Surrogate-model predictions

compound  symmetry  system  functional  remark  result
wurtzite aluminium nitride  -  (Sr(Al) + O(i)) complex  ML-estimated DFT-HSE06  shallow levels aren't counted  E_c − ε(1-/3-) 1.95 eV
low quartz (silicon(IV) oxide)  -  (Cu(Si) + Re(Si)) complex  ML-predicted DFT-HSE06  shallow levels aren't counted  E_c − ε(0/1-) 4.41 eV
tetragonal strontium titanium trioxide  -  (La(Ti) + Mo(Sr)) complex  ML-predicted DFT-HSE06  shallow levels aren't counted  E_c − ε(1+/0) 0.92 eV
monoclinic HfO2  P21/c  Ba on Hf's site next to Cd on Hf's site  estimated DFT-HSE06  shallow levels aren't counted  E_c − ε(3-/4-) 3.2 eV
anatase titanium(IV) oxide  I41/amd, No. 141  (V(Ti) + Fe(i)) complex  estimated DFT-HSE06  shallow levels aren't counted  E_c − ε(2+/1-) 2.04 eV
hexagonal germanium(IV) oxide  -  (F(O) + K(Ge)) complex  ML-DFT-HSE06  shallow levels aren't counted  E_c − ε(1+/0) 4.37 eV
zincblende GeSi  F-43m, No. 216  (Au(Si) + Mn(i)) complex, modeled as an ordered alloy  ML-predicted DFT-HSE06  shallow levels aren't counted  E_c − ε(1-/2-) 0 eV
beta-trisilicon tetranitride  P63/m, No. 176  (Be(Si) + O(N)) complex  ML-DFT-HSE06  shallow levels aren't counted  E_c − ε(1-/3-) 0.14 eV
disilicon dinitride oxide (Si2N2O)  Cmc21, No. 36  (Nb(Si) + V(Si)) complex  surrogate DFT-HSE06  shallow levels aren't counted  E_c − ε(2-/3-) 2.68 eV
hafnium zirconate (HfZrO4)  Pc, No. 7  (Hf(i) + Li(i)) complex, modeled as an ordered alloy  surrogate DFT-HSE06  shallow levels aren't counted  E_c − ε(3+/1+) 1.25 eV
InGaZnO4  P2/m  La on In's site next to interstitial Fe, an ordered alloy  estimated DFT-HSE06  shallow levels aren't counted  E_c − ε(2+/1+) 1.29 eV
cubic Y2O3  Ia-3  Mg on Y's site next to O on Y's site  surrogate DFT-HSE06  shallow levels aren't counted  E_c − ε(1-/2-) 2.61 eV